Rough figures, taken from calculations and perturbed at random

gallium(III) nitride (GaN), substitutional C impurity at the N site adjacent to a substitutional Mn impurity at the Ga site / approximate HSE / binding energy (positive if they attract) (C_N(-1) + Mn_Ga(+1) → C_N–Mn_Ga(0)) 0.88 eV
theta-aluminum oxide (space group C2/m, monoclinic), substitutional F impurity at the O site adjacent to a substitutional Mg impurity at the Al site / approximate HSE / binding energy (positive if they attract) (between neutral defects) 6.7 eV
β-gallium(III) oxide (space group C2/m, monoclinic), substitutional N impurity at the O site adjacent to a substitutional Zn impurity at the Ga site / approximate HSE / binding energy (positive if they attract) (N_O(0) + Zn_Ga(-1) → N_O–Zn_Ga(-1)) -0.55 eV
gallium(III) arsenide (GaAs), substitutional B impurity at the Ga site adjacent to a substitutional Se impurity at the As site / approximate HSE / binding energy (positive if they attract) (Fermi level at the valence band's top) -0.63 eV
4H-silicon carbide, substitutional O impurity at the C site adjacent to an O interstitial defect / approximate HSE / binding energy (positive if they attract) (Fermi level at the conduction band's bottom) 3.64 eV
silicon (Si), substitutional In adjacent to a H interstitial defect / approximate HSE / binding energy (positive if they attract) (Fermi level at mid-gap) 1.11 eV
α-quartz silicon dioxide (space group P3221, trigonal), substitutional Ge impurity at the Si site adjacent to a Li interstitial defect / approximate HSE / binding energy (positive if they attract) (between neutral defects) 1.2 eV
bixbyite In2O3 (space group Ia-3), Ga on In's site next to Ga on In's site / approximate HSE / binding energy (positive if they attract) (Ga_In(0) + Ga_In(+1) → Ga_In–Ga_In(+1)) 0.19 eV
MgO (space group Fm-3m), Al on Mg's site next to N on O's site / approximate HSE / binding energy (positive if they attract) (Al_Mg(+1) + N_O(0) → Al_Mg–N_O(+1)) 0.2 eV
wurtzite AlN (space group P63mc), Ga on Al's site next to Li on Al's site / approximate HSE / binding energy (positive if they attract) (Fermi level at mid-gap) -0.16 eV
wurtzite ZnO (space group P63mc), Al on Zn's site next to Si on Zn's site / approximate HSE / binding energy (positive if they attract) (Al_Zn(+1) + Si_Zn(+2) → Al_Zn–Si_Zn(+3)) -1.17 eV
orthorhombic hafnia (HfO2) (space group Pca21, orthorhombic), substitutional Al impurity at the Hf site adjacent to a substitutional F impurity at the O site / approximate HSE / binding energy (positive if they attract) (Al_Hf(0) + F_O(+1) → Al_Hf–F_O(+1)) 0.02 eV
cubic yttria (space group Ia-3, cubic), substitutional Al impurity at the Y site adjacent to a substitutional Ge impurity at the Y site / approximate HSE (remark: some electrons of Al_Y–Ge_Y(-3) may be the host's own; some electrons of Ge_Y(-3) may be the host's own) / binding energy (positive if they attract) (Al_Y(0) + Ge_Y(-3) → Al_Y–Ge_Y(-3)) 0.57 eV
monoclinic IGZO (InGaZnO4) (space group P2/m, monoclinic), substitutional F impurity at the O site adjacent to a substitutional W impurity at the In site, ordered alloy structure / approximate HSE / binding energy (positive if they attract) (F_O(+1) + W_In(+1) → F_O–W_In(+2)) -0.03 eV